Properties predicted by machine learning for real and hypothetical materials (not simulated directly).

| compound | method | remark | predicted Eg (Tauc) [eV] |
|---|---|---|---|
| glassy tin-tellurium (26 at.% Sn and 74 at.% Te) | ML-r2SCAN with HSE06's shift | a learned potential made the glass; this method failed a lab check | 0.28 |